Estimated by a model fitted to DFT

| Crystal | Space group | System | Method | Result |
|---|---|---|---|---|
| wurtzite ZnO | P63mc | vacancy of Zn next to interstitial Li | estimated HSE06 | binding energy of the complex (isolated defects minus complex) for (v_Zn–Li_i)^{+} from v_Zn^{0} + Li_i^{+} 1.16 eV |
| diamond-cubic Ge | Fd-3m | interstitial Cr next to interstitial O | ML-estimated HSE06 | binding energy of the complex (isolated defects minus complex) for (Cr_i–O_i)^{0} from Cr_i^{0} + O_i^{0} 0.57 eV |
| beta-Ga2O3 | - | Mo–K complex (Mo_Ga–K_i) | ML-estimated HSE06 | binding energy of the complex (isolated defects minus complex) for (Mo_Ga–K_i)^{4+} from Mo_Ga^{3+} + K_i^{+} -1.02 eV |
| wurtzite AlN | - | W–Mn complex (W_Al–Mn_i) | ML-estimated HSE06 | binding energy of the complex (isolated defects minus complex) for neutral pair from neutral constituents 1.37 eV |
| zinc-blende InP | - | Hf–Se complex (HfIn–SeP) | surrogate HSE06 | binding energy of the complex (isolated defects minus complex) for (Hf_In–Se_P)^{0} from Hf_In^{+} + Se_P^{+} + 2 e⁻ -0.42 eV |
| 4H-SiC | P63mc | O on C's site next to Sn on C's site | estimated HSE06 | binding energy of the complex (isolated defects minus complex) for neutral pair from neutral constituents 1.39 eV |
| β-Si3N4 | - | C–Li complex (C_i–Li_i) | ML-estimated HSE06 | binding energy of the complex (isolated defects minus complex) for n-type limit, EF = Ec 0.75 eV |
| 2H-WS2 | P63/mmc | Mg–N complex (Mg_W–N_i) | ML-estimated HSE06 | binding energy of the complex (isolated defects minus complex) for neutral pair from neutral constituents 1.83 eV |
| ferroelectric orthorhombic HfO2 | - | C–Te complex (CO–TeO) | surrogate HSE06 | binding energy of the complex (isolated defects minus complex) for (C_O–Te_O)^{8+} from C_O^{6+} + Te_O^{2+} -0.68 eV |
| diamond cubic Si | Fd-3m | B–Li complex (B_Si–Li_i) | estimated HSE06 | binding energy of the complex (isolated defects minus complex) for neutral pair from neutral constituents 1.48 eV |
| alpha-quartz SiO2 | P3221 | Li–H complex (Li_Si–H_i) | ML-predicted HSE06 | binding energy of the complex (isolated defects minus complex) for (Li_Si–H_i)^{+} from Li_Si^{0} + H_i^{+} 2.18 eV |
| cubic Y2O3 | - | Se–O complex (Se_O–O_i) | surrogate HSE06 | binding energy of the complex (isolated defects minus complex) for (Se_O–O_i)^{2+} from Se_O^{2+} + O_i^{0} 2.51 eV |
| ZB GaAs | - | Hf–vacancy complex (HfGa–VAs) | surrogate HSE06 | binding energy of the complex (isolated defects minus complex) for neutral pair from neutral constituents 1.59 eV |
| bixbyite In2O3 | Ia-3 | Sr on In's site next to interstitial F | surrogate HSE06 | binding energy of the complex (isolated defects minus complex) for neutral pair from neutral constituents 0.87 eV |
| zircon-type HfSiO4 | - | N–Re complex (NO–ReSi) | ML-HSE06 | binding energy of the complex (isolated defects minus complex) for (N_O–Re_Si)^{3+} from N_O^{0} + Re_Si^{3+} 0.44 eV |
| hexagonal GaN | - | Hf–Be complex (Hf_Ga–Be_i) | ML-HSE06 | binding energy of the complex (isolated defects minus complex) for (Hf_Ga–Be_i)^{+} from Hf_Ga^{+} + Be_i^{2+} + 2 e⁻ -0.18 eV |
| monoclinic ZrO2 | P21/c | Ga on Zr's site next to Re on Zr's site | ML-predicted HSE06 | binding energy of the complex (isolated defects minus complex) for (Ga_Zr–Re_Zr)^{0} from Ga_Zr^{-} + Re_Zr^{+} 0.37 eV |
| 2H-WSe2 | - | Cl–Zr complex (ClSe–ZrW) | ML-HSE06 | binding energy of the complex (isolated defects minus complex) for (Cl_Se–Zr_W)^{0} from Cl_Se^{+} + Zr_W^{-} 1.06 eV |
| anatase TiO2 | I41/amd | Ca–Zn complex (CaTi–ZnTi) | estimated HSE06 | binding energy of the complex (isolated defects minus complex) for (Ca_Ti–Zn_Ti)^{2-} from Ca_Ti^{0} + Zn_Ti^{2-} 0.63 eV |
| alpha-SnO | P4/nmm | Al–Mo complex (AlSn–MoSn) | ML-estimated HSE06 | binding energy of the complex (isolated defects minus complex) for neutral pair from neutral constituents 0.52 eV |
| rutile GeO2 | P42/mnm | In on Ge's site next to a vacancy of O | ML-predicted HSE06 | binding energy of the complex (isolated defects minus complex) for (In_Ge–v_O)^{-} from In_Ge^{-} + v_O^{0} 0.76 eV |
| cubic GaSb | - | Ca–La complex (CaGa–LaGa) | ML-predicted HSE06 | binding energy of the complex (isolated defects minus complex) for neutral pair from neutral constituents 0.02 eV |
| corundum (Al2O3) | - | Fe–Ti complex (FeAl–TiAl) | ML-estimated HSE06 | binding energy of the complex (isolated defects minus complex) for (Fe_Al–Ti_Al)^{0} from Fe_Al^{0} + Ti_Al^{0} 0.62 eV |
| cubic Sc2O3 | Ia-3 | Se–Ni complex (Se_O–Ni_i) | ML-predicted HSE06 | binding energy of the complex (isolated defects minus complex) for neutral pair from neutral constituents 0.51 eV |
| HfZrO4 | Pc | Lu on Hf's site next to Sc on Zr's site, an ordered alloy | ML-HSE06 | binding energy of the complex (isolated defects minus complex) for neutral pair from neutral constituents 0.83 eV |
| CaF2 | Fm-3m | Al on Ca's site next to Cl on F's site | surrogate HSE06 | binding energy of the complex (isolated defects minus complex) for neutral pair from neutral constituents 0.88 eV |
| h-BN | P63/mmc | Be–W complex (BeB–WB) | ML-HSE06 | binding energy of the complex (isolated defects minus complex) for neutral pair from neutral constituents 4.32 eV |